Machine-learning estimates, not calculations

formula & space group & case & method & remark & result \\
\hline
monoclinic HfO2 & P21/c & interstitial Na next to interstitial O & ML-estimated DFT-HSE06 & shallow levels aren't counted & (2+/1+) defect level above the top of the valence band 0.6 eV \\
α-quartz silicon(IV) oxide & - & interstitial B diffusion, +1 charge state & surrogate DFT-r2SCAN & - & migration barrier 1.66 eV \\
SiC & F-43m & N migration by the vacancy mechanism, 3C, on C's site, paired with a vacancy of C, charge 0 & ML-DFT-r2SCAN & - & migration barrier 3.88 eV \\
α-aluminium oxide & R-3c, no. 167 & Na–Zn complex (Na_Al–Zn_Al) & estimated DFT-HSE06 & shallow levels aren't counted & (2+/1+) defect level above the top of the valence band 0.31 eV \\